These notes report only estimates from a machine-learned model of what the named methods would give, not calculations or measurements. Some random noise has been added.

Our surrogate HSE06 estimate of the pairing energy for neutral pair from neutral constituents (isolated defects minus complex) for C on Cu's site next to interstitial C in Cu2O (Pn-3m) is about 0.85 eV.
If you need the binding energy (positive if they attract) (between neutral defects) for Li on Al's site next to interstitial Cr in zinc-blende AlAs (F-43m), surrogate HSE06 gives 2.5 eV.
The surrogate HSE06 functional places the binding energy of the complex (positive = bound) for neutral defects for Sb substituting for O paired with H substituting for O (Sb$_\text{O}$–H$_\text{O}$) in α-tin monoxide (P4/nmm, #129) at 0.6 eV.
For In on Ti's site next to interstitial W in anatase TiO2 (I41/amd), the binding energy (positive if they attract) (between neutral defects) expected from surrogate HSE06 is 3.2 eV.
Note that the surrogate HSE06 defect-pair binding energy (all species neutral, positive for attraction) for an adsorbed vanadium atom immediately neighbouring one bismuth atom in place of a host Mo atom in 1L-MoTe2 is 1.9 eV.
Property: binding energy (positive if they attract) (between neutral defects); system: Sb replacing O paired with Fe replacing Si in alpha-quartz SiO₂ (P3₂21, No. 154); surrogate HSE06 value: 3.0 eV.
Evaluating the binding energy (positive if they attract) (between neutral defects) for the Na-Ta pair (Na_i–Ta_Ga) in CuAu-type In0.5Ga0.5As (an ordered alloy) with surrogate HSE06 gives about 0.9 eV.
For a Co–O defect pair (Co_Ti–O_i) in anatase TiO2 (I41/amd, tetragonal), we find the surrogate HSE06 binding energy of the complex (energy released on pairing) for neutral pair from neutral constituents to be about 0.5 eV.
In the case of the 1NN complex of bismuth on the W sublattice with the scandium-on-W substitution in 1L-WS2, the neutral complex binding energy from surrogate HSE06 is about 1.0 eV.
